1. BaGe2 (Pnma): ML-r2SCAN meta-GGA F_vib(200 K) -15.5 meV/atom
2. NaCrSeS (R3m): ML-r2SCAN+SOC valence-band spin splitting 4.53 meV
3. BeO2H2(001) (P2_12_12_1) covered by CdCN2(01-12) (R-3m): ML-r2SCAN+rVV10 interfacial dipole energy -0.20 eV
4. orthorhombic Sr2MnRhO5 (Fmmm, No. 69): ML-r2SCAN+U splitting between the top valence band and the next same-spin band 0.060 eV
5. monoclinic Gd3AlCCl3 (11-2) surface (P2_1/m, No. 11): ML-r2SCAN meta-GGA mean in-plane tensile surface stress 0.33 N/m
6. Zn(0001) on orthorhombic perovskite-type NaTaO3(001): ML-r2SCAN+rVV10 metal–substrate distance 2.43 angstrom
7. monoclinic Ca15Sc2Cu6Au (P2_1, No. 4): ML-r2SCAN meta-GGA transverse elastic wave velocity v_t 2.04 km s⁻¹
8. monoclinic InBr3 (C2/m, No. 12), absolute temperature 300 K: ML-r2SCAN+rVV10 median group velocity of heat-carrying phonons 1.48 km s⁻¹